Learned estimates of DFT results for possibly hypothetical materials (not calculations):

[ML-r2SCAN] (112) MgAu3Al2 surface (space group #123): surface energy γ = 0.84 J/m^2
[ML-r2SCAN] non-crystalline Si0.77Ti0.16Al0.07O0.786N0.786 (remark: a learned potential made the glass): low-frequency dielectric constant = 8.6